Estimates, from a fitted model

Table. ML-estimated elastic stiffness constant C11 [GPa].
ErAsO4 | 258
ReP | 442
ZnGeSb2 | 84
Be3P2 | 189
CeCd5Rh | 120
Pd0.04Ti0.96C | 499
Ba0.081Mg0.069Al1.9Fe2.925Si2.95C0.05O12 | 297
Hg2Sb6Se6S5 | 44.0
Cs4Ca3Ti2Cl3F15 | 71
In2Ge3O9 | 168
VNi | 308
Sr0.1Ca0.9Al2O4 (No. 182) | 157
CdCrO2 | 203
Im-3m NbNiAs | 270
Sm2Pd2O5 | 234
AsPd | 173
Co0.65Mn0.35 | 189
GaCo2Ir | 264
Al1.044Ni0.904Pt0.0461Pd0.0019 | 219
Mo3Hf6.76Te0.24 | 199
Al0.0752Ga0.8648O | 171
Os0.92Te0.08O2 | 396
Tl3SbSe3 | 30.5
Ag0.96Pd0.04 | 136
K4HfW4O16 | 113
Fe4Ru2CO12 | 263
Sb0.15Ni0.85 | 249
Ta7O3 | 414
SrIn | 39.3
MnTaTi | 252
Tm2Ni2Ge | 165
Pt0.25Ru0.75 | 507